| Compound | Symmetry | System | Functional | Remark | Result |
|---|---|---|---|---|---|
| KNpO6Ta | Imma | - | ML-r2SCAN shifted to the HSE06 gap | - | refractive index at 589 nm 2.10 |
| Nd4S3Br6 | C2/c | - | ML-r2SCAN+rVV10 | - | hydrostatic bulk modulus 46 GPa |
| Ca2Li2Sn2Te5 | P-3m1 | - | ML-r2SCAN+rVV10 shifted to the HSE06 gap | - | efficiency of an ideal solar cell 0.5 μm thick by direct absorption 22.9 % |
| CdSrO2 | I-42d | - | ML-DFT (r2SCAN) | - | Poisson ratio 0.420 |
| Y14Sc2C8S7O | P63/mmc | - | ML-DFT (r2SCAN) | - | interband ε2 (5 eV) 6.65 |
| F3KMn | Fdd2 | - | ML-r2SCAN+U | - | vibrational free energy (298 K) -9 meV/atom |
| CaF6Sn | R-3 | interstitial H atom (H_i), under the most favorable growth conditions for the defect | ML-r2SCAN with HSE06 band edges | further charges may be stable | formation energy with Fermi level at valence band top (charge +1) -3.70 eV |
| BaSiSr2 | I4/mmm | - | ML-DFT (r2SCAN) | - | resistivity times mean free path 76 ×10⁻¹⁶ Ω m² |
| As3Ba3OTa | Pnma | Ge substitutional on Ta (Ge_Ta) | ML-r2SCAN+rVV10, against HSE06's band edges | - | defect's deepest level, from the nearer band edge 0.403 eV |
| BN | P6_3/mmc | Ni substitutional on B (Ni_B) | ML-r2SCAN+rVV10, against HSE06's band edges | - | defect's deepest level, from the nearer band edge 2.31 eV |
| Co2Ir3Ni2PdTi4 | Pmma | - | ML-DFT (r2SCAN) | - | absorption of a small sphere in water (400 to 700 nm) 7.84 μm²/μm³ |
| Mg16O48Pb15Te | P1 | - | ML-hybrid DFT (HSE06) | - | estimated band gap with spin-orbit coupling 1.36 eV |
| B2Be2CoO6 | R-3 | - | ML-hybrid DFT (HSE06) | - | refractive index 1.75 |
| O8Pt3Ru | P6_3mc | T/K = 300 | ML-DFT (r2SCAN) | - | median speed (heat carriers) 2.92 km/s |
| Bi10O24W3 | C2 | - | ML-DFT (r2SCAN) | - | electron Frohlich coupling 4.3 |
| CO3Rb2 | P2_1/c | - | ML-DFT (r2SCAN) | - | estimated gap slope with log volume -5.53 eV |
| C4Pt4Ti9Zr3 | P4/mbm | - | ML-DFT (r2SCAN) | - | longitudinal sound speed 6.11 km/s |
| Al3CaFe6Ga3In | P4/mmm | - | ML-DFT (r2SCAN) | - | reflectance (650 nm) 53.2 % |
| K4O5Rb2Zn2 | C2/m | - | ML-r2SCAN shifted to the HSE06 gap | - | Abbe number 16.6 |
| Se6Si2Sn | C2/c | - | ML-r2SCAN+rVV10 shifted to the HSE06 gap | - | efficiency of an ideal solar cell 0.5 μm thick by direct absorption 17.7 % |
| RbTaTeO6 | Imma | - | ML-DFT (r2SCAN) | - | density 6.03 g/cm³ |
| Ba3BiS4 | I4/mmm | - | ML-r2SCAN+rVV10 | - | rms Fermi velocity 11.4 ×10⁵ m/s |
| ZrMnBe3Co2Ru2 | Cmmm | - | ML-DFT (r2SCAN) | - | width of hyperbolic range 0.000 eV |
| CuPd6Rh | Fm-3m | - | ML-DFT (r2SCAN) | - | transverse sound speed 2.33 km/s |